Estimated by a model fitted to DFT

| formula | method | remark | work of separation [J/m²] |
|---|---|---|---|
| TaC (100) [Fm-3m] deposited on CdTe (110) [F-43m] | surrogate r2SCAN+rVV10 | this method failed a lab check: work of separation | 0.71 |
| P-3c1 Mg4Ta2O9(0001) on P63mc BeO(0001)B | surrogate r2SCAN+rVV10 | - | 2.04 |
| LaPb3 (100) [Pm-3m] deposited on AlP (100) [F-43m] | surrogate r2SCAN+rVV10 | this method failed a lab check: work of separation | 1.48 |
| R-3m PdCoO2(0001) on Pnma Sr2Si(001) | surrogate r2SCAN+rVV10 | this method failed a lab check: work of separation | 3.54 |